# Machine-learning estimates for possibly hypothetical materials (not simulated directly)

When the (111) FMgO4Tc surface [No. 15] is calculated with ML-DFT-r2SCAN, the surface energy γ is 0.39 J/m^2.